Estimates for ideal, clean interfaces

We ran ML-predicted r²SCAN+rVV10 on the bcc Na(100)/monoclinic CuNbO3(110) interface (remark: this method failed a lab check: work of separation) and found that its work of separation is 1.17 J/m2.